Values estimated by a neural network for materials that may not exist:

ML-r2SCAN+rVV10 with HSE06 band edges gives Al3Sc(111) on a BaO-terminated BaZrO3(001) substrate an n-type SBH of 0.87 eV.
ML-HSE predicts that trigonal Cu2VO3 (P-3) has a predicted E_gap of 0.70 eV.
ML-r2SCAN, from the Fermi surface gives AuPd2 (Cmmm) a mean plasma frequency of 5.87 eV.
ML-DD-RSH-CAM with spin-orbit coupling predicts that Mg6Sc2Ru3ClF23 (R3) has a predicted E_gap of 6.25 eV.
an ML model of a calculation of effective masses (r2SCAN on HSE06's structure, without spin-orbit coupling) gives orthorhombic Li2CaGa2O5 (C222) an avg. mh* of 3.11 m_0.
ML-r2SCAN+rVV10 gives MoP(10-11) on top of Bi2O2Se(101) (remark: this method failed a lab check) a work per unit area to separate the interface into two free surfaces of 1.37 J m⁻².
ML-r²SCAN predicts that amorphous HfSiO4 covered by Lu3Zn (remark: a learned potential made the glass; this method failed a lab check) has an effective work function of 3.71 eV.
ML-HSE06 + SOC gives the interface of In0.4375Al0.5625As0.25Sb0.75 with AlAs1−xSbx (x = 0.4375), (001) orientation, at the in-plane lattice constant of Al0.8125Ga0.1875Sb (remark: this method failed a lab check) a valence band offset of In0.4375Al0.5625As0.25Sb0.75 with respect to AlAs0.5625Sb0.4375 of 0.23 eV.